Estimates, from a fitted model

Columns: ML-estimated average volume per atom [Å³ per atom]; ML-estimated Debye temperature θ_D [kelvins]; ML-estimated shear modulus [gigapascals]; ML-estimated bulk modulus [GPa]; ML-estimated nanoindentation hardness [HV]
LiLuAs2H2CO7: 12.10 333 24 53 357
Ba2Ta5Mn6CoO22: 12.42 410 70 142 804
Tl2GeSrS4: 25.9 180 14 29.6 139
La2Mo5: 20.3 243 40 126 429
Ga4SiH9I2: 18.66 181 7.3 12.1 163
NaEuAsO4: 14.00 353 34 72 507
CsZnP3O9: 15.75 342 23 37.3 506
K3ZnPCO7: 14.35 343 21 42.5 261